Answer: the room-temperature ML-estimated elastic constant C11 of Mo3Sb6.26Te0.74 is 172 GPa.